Surrogate-model predictions

[surrogate HSE06] monoclinic HfO2, F atom at an interstitial site next to interstitial N: neutral complex dissociation energy = 2.26 eV